{"compound": "Cu5Cr2O2(NO4)4", "space_group": "C2, No. 5", "method": "ML-r2SCAN+U", "hole mass [m_e]": 8}
{"compound": "Sr3LiAl2AgSn5S14", "space_group": "C2/m, No. 12", "method": "ML-r²SCAN", "hole mass [m_e]": 1.5}
{"compound": "Ba2AuAs", "space_group": "P1", "method": "ML-r2SCAN+rVV10", "hole mass [m_e]": 1.8}
{"compound": "ZnGa2Se4", "space_group": "Cccm, No. 66", "method": "ML-r2SCAN+rVV10", "hole mass [m_e]": 0.7}